Surrogate-model predictions

| crystal | case | functional | remark | transition level (-/+) above Ev [eV] |
|---|---|---|---|---|
| m-HfO₂ | complex of a zirconium atom occupying a hafnium lattice site and interstitial hydrogen | ML-estimated DFT-HSE06 | shallow levels aren't counted | 4 |